Machine-learning estimates, not calculations

| Compound | Symmetry | Case | Method | Remark | Result |
|---|---|---|---|---|---|
| cubic InP | F-43m | C_i interstitial beside Zr on the In site | ML-estimated HSE06 | - | binding energy of the neutral pair 0.97 eV |
| monoclinic HfO2 | - | Ta occupying one Hf site and substitutional I on the O site on neighbouring sites | ML-HSE06 | shallow levels aren't counted | transition level above valence band (+6/+4) 0.22 eV |
| cassiterite (SnO2) | - | C at a site normally held by O adjacent to B at a site normally held by Sn | ML-predicted HSE06 | shallow levels aren't counted | (+5/+3) level measured from the valence band maximum 1.43 eV |
| zinc-blende ZnS | - | chlorine on the sulfur site next to substitutional iodine on the sulfur sublattice | surrogate HSE06 | shallow levels aren't counted | transition level for +2/0 relative to the VBM 2.84 eV |
| α-Al2O3 | R-3c | V_O vacancy beside tin replacing an aluminum atom | ML-predicted HSE06 | - | binding energy (positive if they attract) (Sn_Al(+1) + v_O(+2) → Sn_Al–v_O(+3)) -0.83 eV |
| low quartz (SiO2) | - | Li on the Si site next to Mg on the Si site | ML-estimated HSE06 | shallow levels aren't counted | energy of the -4/-5 transition above the valence band top 5.62 eV |
| alpha-GaN | - | As on N's site next to interstitial C | estimated HSE06 | shallow levels aren't counted | thermodynamic charge transition level (+2/+1) from the valence band 1.46 eV |
| 4H-SiC | - | As occupying one C site paired with Sc substituting for Si at nearest-neighbour distance | surrogate HSE06 | shallow levels aren't counted | +1/0 level, VBM-referenced 0.36 eV |
| HfSiO4 | I41/amd | nearest-neighbour pair of the N interstitial and Cu occupying one Si site | surrogate HSE06 | - | pair binding energy for a Fermi level at mid-gap 1.06 eV |
| Si | Fd-3m | W migration by the interstitial mechanism, diamond-cubic, charge 0 | ML-predicted r2SCAN | - | migration barrier 2.12 eV |
| rhombohedral perovskite LaAlO3 | - | Zn-on-La substitution paired with F occupying one O site at nearest-neighbour distance | ML-HSE06 | - | Fermi-level-dependent binding energy at the valence band's top 0.15 eV |
| monoclinic ZrO2 | P21/c | Si replacing an O atom paired with Ta at a Zr site | surrogate HSE06 | - | binding energy for all-neutral constituents 2.13 eV |
| rutile GeO2 | - | manganese interstitial beside gallium at a germanium site | estimated HSE06 | shallow levels aren't counted | transition level for +1/0 relative to the VBM 2.92 eV |
| fluorite CeO2 | - | Mg_Ce-O_Ce pair | ML-predicted HSE06 | shallow levels aren't counted | distance of the +2/0 level below the conduction band 2.51 eV |
| Sc2O3 | - | +1 state of the As_O–V_O complex, bixbyite | ML-HSE06 | - | diffusion barrier 2.61 eV |
| hexagonal La2O3 | - | one Y atom in place of a host La atom with an interstitial F atom as its nearest neighbour | surrogate HSE06 | - | pair binding energy (Y_La(0) + F_i(-1) → Y_La–F_i(-1)) 0.23 eV |
| diamond (C) | - | one H atom in an interstitial position adjacent to a single Ru atom replacing C | ML-estimated HSE06 | - | energy gain upon Ru_C(0) + H_i(0) → Ru_C–H_i(0) 2.39 eV |
| wurtzite AlN | - | vacancy on the N site beside As in place of one N atom | ML-HSE06 | - | binding energy (positive if they attract) (As_N(0) + v_N(-1) → As_N–v_N(-1)) 1.26 eV |
| beta-Ga2O3 | - | Si_O-Cu_i complex | ML-estimated HSE06 | - | binding energy of the -1 complex 1.87 eV |
| bulk 2H-WSe2 | - | single Na interstitial with interstitial Co as its nearest neighbour | surrogate HSE06 | - | binding energy with pair and constituents neutral 0.02 eV |
| bixbyite In2O3 | - | one Fe atom in an interstitial position with the K_In substitutional defect as its nearest neighbour | ML-estimated HSE06 | - | reaction energy gain for K_In(0) + Fe_i(+2) → K_In–Fe_i(+2) 2.03 eV |
| CuAu-I ordered InGaAs2 | - | Al on Ga's site next to In on Ga's site, an ordered alloy | ML-predicted HSE06 | - | charge-conserving binding energy for Al_Ga(0) + In_Ga(0) → Al_Ga–In_Ga(0) -0.02 eV |
| zinc-blende GaAs | - | single Ga atom replacing As adjacent to P on the As sublattice | ML-estimated HSE06 | - | binding energy (positive if they attract) (Ga_As(0) + P_As(0) → Ga_As–P_As(0)) 0.23 eV |
| diamond-cubic Ge | Fd-3m | Sb_Ge substitutional defect and B on the Ge sublattice side by side | estimated HSE06 | - | neutral complex dissociation energy 1.09 eV |
| Hf0.5Zr0.5O2 in hafnia's polar orthorhombic form, with Hf and Zr in alternate (001) planes | - | Ti substituting for Zr paired with a Cu interstitial | surrogate HSE06 | - | binding energy for all-neutral constituents 1.87 eV |
| bulk hexagonal BN | - | Zn on B's site next to interstitial O | ML-HSE06 | - | binding energy with pair and constituents neutral 1.26 eV |
| TiO2 | - | interstitial As carrying total charge -1, anatase | ML-r2SCAN | - | migration energy 1.09 eV |